Surrogate-model predictions

With estimated r2SCAN+rVV10, we obtain for orthorhombic IrSi(011) on top of orthorhombic Y4C5(110) a work of separation W_sep of 2.37 J/m^2.
With estimated r2SCAN+rVV10, we obtain for TaN(10-10) (P-6m2) on top of rock-salt PaAs(100) a work of separation W_sep of 2.02 J/m^2.
Calculations on orthorhombic BaZnOS(010) on top of rhombohedral RbLaS2(10-14) with estimated r2SCAN+rVV10 yield a work of separation W_sep of 0.42 J/m^2.
With estimated r2SCAN+rVV10, we obtain for hexagonal Zr5Si3(10-10) on top of hexagonal Hf5Al3N(10-10) a work of separation W_sep of 4.28 J/m^2.
Calculations on I4/mcm Co2B(101) on I4/mcm Fe2B(101) with estimated r2SCAN+rVV10 yield a work of separation W_sep of 4.54 J/m^2.
Calculations on Pnnm CrB4(101) on Pbca PdS2(001) with estimated r2SCAN+rVV10 (remark: this method failed a lab check: work of separation) yield a work of separation W_sep of 1.39 J/m^2.
Calculations on F-43m BN(110) on Fd-3m Ca2Ta2O7(110) with estimated r2SCAN+rVV10 yield a work of separation W_sep of 1.05 J/m^2.
With estimated r2SCAN+rVV10, we obtain for B2 HoMg(100) on top of orthorhombic Ir3Si4(100) a work of separation W_sep of 3.87 J/m^2.
Calculations on Si2N2O(010) with a Pt(111) overlayer with estimated r2SCAN+rVV10 (remark: this method failed its lab check) yield a work of separation W_sep of 2.22 J/m^2.
With estimated r2SCAN+rVV10, we obtain for P-6m2 MoC(11-20) on Cmcm BaPdS2(110) (remark: this method failed a lab check: work of separation) a work of separation W_sep of 1.7 J/m^2.
Calculations on hexagonal TaSi2(0001) on top of rhombohedral Bi2Te2S(0001) with estimated r2SCAN+rVV10 (remark: this method failed a lab check: work of separation) yield a work of separation W_sep of 0.84 J/m^2.
Calculations on Fm-3m Co2MnGa(100) on Pnma TiB(210) with estimated r2SCAN+rVV10 yield a work of separation W_sep of 4.65 J/m^2.